Surrogate-model predictions for real and hypothetical materials

ML-r²SCAN+U+rVV10 and HSE06 predicts that CuTe2O6F2 in P-3 has an electronic dielectric constant of 3.23.
ML-r²SCAN+rVV10 gives amorphous Ge₄Te₅₆Se₄₀ (at.%) (remark: a learned potential made the glass) a formation energy of 0.08 eV/atom.
ML-r²SCAN predicts that amorphous (TeO₂)₀.₇₅₈(Al₂O₃)₀.₂₁₁(Y₂O₃)₀.₀₃₁ (remark: a learned potential made the glass) has a formation energy of -2.05 eV/atom.
ML-r²SCAN+rVV10 gives CsSe₃Sr in P-1, No. 2 (at 300 K) a lattice thermal conductivity κ_pure of isotopically pure material of 0.65 W/m-K.
ML-r²SCAN gives CuTbO(AsO4) in Pnma a shear modulus G of 49 GPa.
ML-r²SCAN gives O and Ag on each other's sites in Ag24SbO4(PO4)7 in I23 (charge: 0) a total energy change on exchanging the positions of two nearby atoms of 2.10 eV.
ML-r²SCAN+rVV10 with HSE06 band edges gives Re(0001) on Y2O3(110) (bixbyite structure) an Ec − EF at the interface of 2.15 eV.
an ML model of a dielectric-dependent hybrid with spin–orbit coupling gives Na₀.₅Ag₀.₅TaO₃/AgNbO₃, (001) orientation, at the in-plane lattice constant of SrZrO₃ (remark: this method failed a lab check) a conduction band offset Ec(AgNbO₃) − Ec(Na₀.₅Ag₀.₅TaO₃) of -0.84 eV.
ML-r²SCAN predicts that O₅Sc₂Si in C2/c, No. 15 (at 300 K) has a lattice thermal conductivity κ_pure of isotopically pure material of 3.9 W/m-K.
ML-r²SCAN gives InSe₃Si₂Ti₃ in Pmm2, No. 25 a predicted energy band gap of 0.00 eV.
ML-r²SCAN gives AlAuS₂ in P6₃/mmc, No. 194 a hole effective mass of 0.62 m₀.
ML-r²SCAN predicts that the (010) surface of YNiGe2 in Cmcm has an electron work function of 4.81 eV.
ML-r²SCAN+rVV10 with HSE06 band edges gives NaCl-type ThSe (100) deposited on cubic SrS (100) (remark: this method failed a lab check) an Ec − EF at the interface of 0.24 eV.
ML-r²SCAN+rVV10 with HSE06 band edges gives cubic CdSe (110) on cubic KBr (110), fit 2 a valence band offset Ev(CdSe) − Ev(KBr) of 1.72 eV.
an ML model of a learned potential gives amorphous Ge₃₇Si₂₉S₃₄ (at.%) a mass density of 3.20 g/cm^3.
ML-r²SCAN predicts that Ca₂In₅La₂Mg₃Ru in P2₁, No. 4 has an unscreened plasma frequency of 2.45 eV.